# Approximate values from a learned model for real and hypothetical materials

Formula  Symmetry  Case  Functional  Remark  (0/−) CTL above the VBM [eV]
Sr2CuGaO3S  P4/nmm  N-on-O substitution  ML-r²SCAN with HSE06 band edges  further charges may be stable  0.5